Estimates from a network trained on simulations for possibly hypothetical materials (not simulated directly).

[ML-r²SCAN] Mg3RhCu2 in P-3m1, trigonal: formation energy = -0.2 eV per atom
[ML-r²SCAN] Sc2MnSi2 in P4/mbm, tetragonal: estimated E_g = 0.0 eV